Machine-learning estimates, not calculations

## rutile germania (space group P4₂/mnm, #136), Sn_Ge-Sc_Ge complex
ML-predicted HSE06 results
binding energy (Sc_Ge⁺¹ + Sn_Ge⁰ ⇌ (Sc_Ge–Sn_Ge)⁺¹, positive means attraction): 0.12 eV

## low quartz (silicon dioxide), Naᵢ-Re_Si complex
surrogate HSE06 results
remark: shallow levels aren't counted
transition level (+4/+3) above Ev: 0.26 eV

## HfO2 (space group Pca21), Nb on Hf's site next to S on O's site
estimated HSE06 results
remark: shallow levels aren't counted
transition level (−4/−5) above Ev: 6.03 eV

## zircon-type ZrSiO₄, Cl_O-As_Zr complex
estimated HSE06 results
binding energy (neutral pair from neutral constituents, positive means attraction): 3.63 eV

## 3C-silicon carbide, vacancy-assisted diffusion of substitutional N on Si sites, neutral charge state
ML-r2SCAN results
migration barrier: 6.18 eV

## alpha-beryllia, Re_Be-Ca_Be complex
ML-estimated HSE06 results
binding energy (Ca_Be⁰ + Re_Be⁰ ⇌ (Ca_Be–Re_Be)⁰, positive means attraction): 0.36 eV

## ZrO2 (space group P21/c), As migration by the vacancy mechanism, monoclinic, on O's site, paired with a vacancy of O, charge -1
estimated r2SCAN results
migration barrier: 2.9 eV

## BN (space group F-43m), Y on B's site next to a vacancy of B
estimated HSE06 results
binding energy (Y_B⁰ + V_B⁻¹ ⇌ (Y_B–V_B)⁻¹, positive means attraction): 2.41 eV